Predictions of a model fitted to DFT for real and hypothetical materials

Nb2CH [P3m1, No. 156] | ML-r2SCAN | ρ(300 K) 14 μΩ cm
Mg3B19C8N8 [Ima2] | ML-r2SCAN | ħω_p 2.9 eV
Sc2NiAs [Cmcm, No. 63] | ML-r²SCAN+rVV10 | rigidity modulus 55 GPa
Ti(0001) deposited on CaWO4(001) (scheelite structure) | ML-r²SCAN+rVV10 with HSE06 band edges | n-type Schottky barrier 1.1 eV
1L ZrS3 in contact with Ti2CCl2 | ML-r²SCAN+rVV10 with HSE06 band edges (remark: this method failed a lab check) | n-type Schottky barrier 0.2 eV
Zr [P63/mmc], dilute Cr solute | ML-r2SCAN | heat of solution ΔH_sol from the pure element 0.8 eV
Ca(111) deposited on BiOCl(001) (matlockite structure) | ML-r²SCAN+rVV10 with HSE06 band edges | n-type Schottky barrier -0.1 eV
CaPd5In7 [Imm2, No. 44] | ML-r2SCAN | ħω_p 3.8 eV
BeZnSi2P4 [I-4, No. 82], substitutional thulium impurity at the zinc site | ML-HSE06 (remark: further charges may be stable; 4f levels left out) | charge-state transition level (+/0) referenced to the VBM 1.8 eV
Sr3GeO5 [P4/ncc, No. 130], germanium–strontium anti-site defect pair, charge: 0 | ML-r2SCAN | formation energy of a close antisite pair 5.1 eV
Y5Zn3Cu2Si4Ni5Pt [Cmmm, No. 65] | ML-r2SCAN | B0 120 GPa
AgHgAlTe3 [Cm], Ag vacancy | ML-r²SCAN+rVV10 with HSE06 band edges (remark: further charges may be stable) | acceptor ionization energy (0/−) 0.0 eV
amorphous Si21.4La9.3Al5O64.3 | ML-r2SCAN (remark: a learned potential made the glass) | estimated band gap including tail states 4.5 eV
Pd2PtS [Cmcm] | ML-r2SCAN | rigidity modulus 35 GPa
InGaAs (In content 87.5%)/In0.75Al0.25As0.875Sb0.125 heterostructure on a (001) GaAs0.1875Sb0.8125 substrate | ML-HSE06 with spin–orbit coupling (remark: this method failed a lab check) | barrier height for electrons going from the first layer to the second layer 0.3 eV
amorphous B59Ba22Al19 oxide | ML-r²SCAN with HSE06's shift (remark: a learned potential made the glass; this method failed a lab check) | estimated Tauc optical gap 6.5 eV